Output of a DFT surrogate for materials that may not exist:

We ran ML-r2SCAN on nickel vanadium oxide (Ni₂VO₄) (space group P4₁22) and found that its Young's modulus is 196 GPa.

When V₇Be₃C₃N₁₅ (space group P-3) is calculated with ML-r2SCAN, the Young's modulus is 295 GPa.